# Estimates from a network trained on simulations for materials that may not exist (not first-principles results)

Compound; Space group; System; Functional; Remark; Result
HfZrNi12Ge8; R-3m; -; ML-DFT (r2SCAN); -; predicted energy gap 0.0 eV
CsCaCo₂O₄; No. 2; -; ML-DFT (r2SCAN); -; formation energy from the elements -1.7 eV atom⁻¹
CuFe7Si4O16; Pc; -; ML-r2SCAN+U; -; bulk modulus K 136 GPa
YMg₃AsP₂(101̄0) slab; No. 194; -; ML-r2SCAN+rVV10; -; surface energy σ 0.9 J/m²
Gd4Ti2GeO12; Pmm2; (001) surface; ML-DFT (r2SCAN); -; ionisation energy 6.1 eV
Zr₂₇Sc₂₁Mn₇CuTe₁₆; No. 187; -; ML-DFT (r2SCAN); -; ωp 1.6 eV
Ni₄IrZn₃; No. 51; -; ML-DFT (r2SCAN); -; shear elastic modulus 71 GPa
Au(100)/1L-WSSe (Se side down); -; -; ML-r2SCAN+rVV10; -; unrelaxed W_sep 0.7 J/m²
RaSnTeO6; P312; -; ML-DFT (r2SCAN); -; hole effective mass mh* 4 mₑ
CdTe(111)B [F4̄3m] covered by InGaO₃(0001) [P6₃/mmc]; -; -; ML-r2SCAN+rVV10 with HSE06 band edges; -; hole barrier from InGaO₃ into CdTe -2.8 eV
Li2Ag8Pb5Mg5S20; I-4; -; ML-DFT (r2SCAN); -; predicted energy gap 0.4 eV
BaPd(010) [Cmcm] on a SrV₂O₆(100) [Pnma] substrate; -; -; ML-r2SCAN+rVV10 with HSE06 band edges; this method failed a lab check; Schottky barrier to the conduction band 0.5 eV
CaPt₃In₂; No. 191; -; ML-DFT (r2SCAN); -; formation energy from the elements -0.7 eV atom⁻¹
CuCaZn₂Ga₂(112̄0) slab; No. 194; -; ML-DFT (r2SCAN); -; work function φ 4.1 eV
CdCl₂(0001) [R3̄m] on SrBr₂(001) [P4/n]; -; -; ML-r2SCAN+rVV10; this method failed a lab check; separation work 0.2 J/m²
Cr₂Mn₂C₃; No. 194; -; ML-DFT (PBEsol); -; ρ(300 K) 31 μΩ cm
NaCaAgSnO₄(11̄0) slab; No. 2; -; ML-DFT (r2SCAN); -; surface energy σ 0.8 J/m²
amorphous Sm0.9Ti0.1O1.55 on 4H-SiC; -; -; ML-r2SCAN with hybrid band edges; "a learned potential made the glass; this method failed a lab check; 4f levels left out"; electron barrier from 4H-SiC into Sm₀.₉Ti₀.₁O₁.₅₅ -0.1 eV
SrMg₂As₂; No. 164; temperature: 300; ML-DFT (r2SCAN); -; r2SCAN-BTE orientationally averaged lattice thermal conductivity at room temperature in the isotopically pure limit 8 W/mK
Cd4Fe7Ni6Bi2Pd3; I41/amd; -; ML-r2SCAN, quasi-harmonic to first order; -; αV/3 at room temperature (r2SCAN) 15 ppm/K
Tl₄MgPu₃O₁₂; No. 229; -; ML-DFT (r2SCAN); -; hole effective mass mh* 1.7 mₑ
Fe(110)/CuAlO₂(011̄2); -; -; ML-r2SCAN+rVV10 with HSE06 band edges; -; Schottky barrier to the conduction band 1.7 eV
In₃H₄₀C₁₃N₁₁; No. 9; -; ML-r2SCAN+rVV10; -; bulk modulus K 13 GPa
C₂₀H₂₄N₂O₆(011̄) slab; No. 2; -; ML-r2SCAN+rVV10; -; ionisation energy 5.4 eV
Ca₄BaCd₂SrSb₁₆(010) slab; No. 23; -; ML-r2SCAN+rVV10; -; ionisation energy 4.4 eV
TlCdZrNbO6; R3m; (11-20) surface; ML-DFT (r2SCAN); -; ionisation energy 6.0 eV
amorphous B₀.₀₂C₀.₉₈ (2.781 g/cc); -; -; ML-r2SCAN+rVV10; a learned potential made the glass; Young's modulus (Y) 520 GPa
SiO₂/HfO₂ (amorphous, oxide dipole layer with Sr/Gd = 50/50); -; -; ML-DFT (r2SCAN); "a learned potential made the glass; this method failed a lab check; the HfO2 is largely crystalline"; shift in threshold voltage -0.86 V
interface of β-YGaO₃ with β-(Al₀.₁₂₅Ga₀.₈₇₅)₂O₃, strained to β-Al₀.₅In₀.₅GaO₃ (2̄01); -; -; an ML model of a dielectric-dependent hybrid with spin–orbit coupling; this method failed a lab check; electron barrier from β-YGaO₃ into β-Al₀.₂₅Ga₁.₇₅O₃ -0.9 eV
CaAl2Te4; Pnma; at 300 K; ML-DFT (r2SCAN); -; lattice thermal conductivity without isotope scattering 1.3 W/mK
LaRhTe; No. 194; -; ML-DFT (r2SCAN); -; plasma energy ħω_p (r2SCAN) 1.6 eV
interface of AlGaP (81.25% Al) with AlP, strained to GaAs (001); -; -; ML-HSE06 with spin–orbit coupling; this method failed a lab check; hole barrier from Al₀.₈₁₂₅Ga₀.₁₈₇₅P into AlP 0.1 eV